amorphous Ge–Te–S (48 at.% Ge, 30 at.% Te and 22 at.% S) | ML-r2SCAN+rVV10 (remark: a learned potential made the glass) | formation energy relative to the pure elements -0.03 eV per atom
amorphous Mo–Ti–Bi–Si (58 at.% Mo, 24 at.% Ti, 15 at.% Bi and 3 at.% Si) | ML-DFT (r2SCAN) (remark: a learned potential made the glass) | formation energy relative to the pure elements 0.19 eV per atom
amorphous bismuth tantalum aluminum oxide (Ta/(Bi+Ta+Al) = 0.29, Al/(Bi+Ta+Al) = 0.22) | ML-r2SCAN+rVV10 (remark: a learned potential made the glass) | formation energy relative to the pure elements -2.34 eV per atom
amorphous Ti–Zn (71 at.% Ti and 29 at.% Zn) | ML-DFT (r2SCAN) (remark: a learned potential made the glass) | formation energy relative to the pure elements -0.02 eV per atom
amorphous Hf58Al28Ta14 oxide | ML-r2SCAN+rVV10 (remark: a learned potential made the glass) | formation energy relative to the pure elements -3.50 eV per atom
amorphous Ge–As–Se–S (30 at.% Ge, 34 at.% As, 19 at.% Se and 17 at.% S) | ML-r2SCAN+rVV10 (remark: a learned potential made the glass) | formation energy relative to the pure elements -0.06 eV per atom
amorphous Ge–As–Sb–S (42 at.% Ge, 10 at.% As, 29 at.% Sb and 19 at.% S) | ML-r2SCAN+rVV10 (remark: a learned potential made the glass) | formation energy relative to the pure elements 0.04 eV per atom
amorphous Zr54Se34Ta12 | ML-r2SCAN+rVV10 (remark: a learned potential made the glass) | formation energy relative to the pure elements -0.87 eV per atom
amorphous Mo–Zr–Cu (71 at.% Mo, 22 at.% Zr and 7 at.% Cu) | ML-DFT (r2SCAN) (remark: a learned potential made the glass) | formation energy relative to the pure elements 0.24 eV per atom
amorphous Ni–Si–C–N (44 at.% Ni, 18 at.% Si, 19 at.% C and 19 at.% N, mass density 2.525 g cm⁻³) | ML-r2SCAN+rVV10 (remark: a learned potential made the glass) | formation energy relative to the pure elements 0.02 eV per atom
amorphous Zr59Hf37Si4 oxide | ML-r2SCAN+rVV10 (remark: a learned potential made the glass) | formation energy relative to the pure elements -3.66 eV per atom
amorphous Mg oxynitride with 30% N | ML-r2SCAN+rVV10 (remark: a learned potential made the glass) | formation energy relative to the pure elements -1.99 eV per atom
amorphous Sn45In25Si20Nb10 oxide | ML-r2SCAN+rVV10 (remark: a learned potential made the glass) | formation energy relative to the pure elements -2.10 eV per atom
amorphous indium tin aluminum oxide (Sn/(In+Sn+Al) = 0.14, Al/(In+Sn+Al) = 0.09) | ML-r2SCAN+rVV10 (remark: a learned potential made the glass) | formation energy relative to the pure elements -1.90 eV per atom
amorphous Ca43Al43Mo14 oxide | ML-r2SCAN+rVV10 (remark: a learned potential made the glass) | formation energy relative to the pure elements -3.12 eV per atom
amorphous Ge–Te–S (26 at.% Ge, 41 at.% Te and 33 at.% S) | ML-r2SCAN+rVV10 (remark: a learned potential made the glass) | formation energy relative to the pure elements -0.09 eV per atom